Values estimated by a neural network for possibly hypothetical materials:

- interface between Pt(001) and NaTaO₃(120): ML-r2SCAN+rVV10 with HSE06 band edges electron barrier 1.01 eV
- interface between Pt(001) and La₂SiO₅(100): ML-r2SCAN+rVV10 with HSE06 band edges electron barrier 3.54 eV
- interface between Cd(0001) and BaF₂(110): ML-r2SCAN+rVV10 with HSE06 band edges electron barrier 3.46 eV
- interface between Sc(0001) and ZrSiO₄(100): ML-r2SCAN+rVV10 with HSE06 band edges electron barrier 1.35 eV
- interface between TiN(001) and PbO(001): ML-r2SCAN+rVV10 with HSE06 band edges electron barrier 0.05 eV
- Re(0001) on CaTiO3(100) (orthorhombic perovskite structure): ML-r2SCAN+rVV10 with HSE06 band edges electron barrier 0.17 eV
- interface between Rh(111) and Ta₂O₅(110): ML-r2SCAN+rVV10 with HSE06 band edges electron barrier 2.14 eV
- interface between Sn(100) and MgF₂(101): ML-r2SCAN+rVV10 with HSE06 band edges electron barrier 3.08 eV
- interface between Ni(001) and Sc₂Si₂O₇(111): ML-r2SCAN+rVV10 with HSE06 band edges electron barrier 2.20 eV
- interface between V(110) and ZnTiO₃(0001): ML-r2SCAN+rVV10 with HSE06 band edges electron barrier 0.71 eV
- interface between Cu(111) and CeO₂(111): ML-r2SCAN+rVV10 with HSE06 band edges electron barrier 0.80 eV
- CuAu(101) on SrSnO3(001) (orthorhombic perovskite structure): ML-r2SCAN+rVV10 with HSE06 band edges electron barrier 0.61 eV
- interface between Sr(111) and KBr(001): ML-r2SCAN+rVV10 with HSE06 band edges electron barrier 0.76 eV
- Rh(111) on Al2O3(0001) (corundum structure): ML-r2SCAN+rVV10 with HSE06 band edges electron barrier 5.66 eV
- interface between Ni(111) and KBr(110): ML-r2SCAN+rVV10 with HSE06 band edges electron barrier 2.10 eV
- interface between Ga(010) and PbO(001): ML-r2SCAN+rVV10 with HSE06 band edges electron barrier 1.09 eV
- Ag(001) on SrF2(110) (fluorite structure): ML-r2SCAN+rVV10 with HSE06 band edges electron barrier 4.03 eV
- interface between TiN(001) and tetragonal zirconia-structured HfO₂(001): ML-r2SCAN+rVV10 with HSE06 band edges electron barrier 1.25 eV
- interface between Ir(111) and LiNbO₃(112̄0): ML-r2SCAN+rVV10 with HSE06 band edges electron barrier 1.45 eV
- interface between Al₃Sc(111) and Zr-terminated SrZrO₃(010): ML-r2SCAN+rVV10 with HSE06 band edges electron barrier 1.37 eV
- interface between Na(110) and ZnTiO₃(0001): ML-r2SCAN+rVV10 with HSE06 band edges electron barrier 0.77 eV
- interface between CuAu(101) and Nb₂O₅(111): ML-r2SCAN+rVV10 with HSE06 band edges electron barrier 0.66 eV
- interface between Tl(0001) and Sc₂Si₂O₇(111): ML-r2SCAN+rVV10 with HSE06 band edges electron barrier 1.82 eV
- Al3Sc(111) on Si-ended La2SiO5(010) (X1 oxyorthosilicate structure): ML-r2SCAN+rVV10 with HSE06 band edges electron barrier 1.68 eV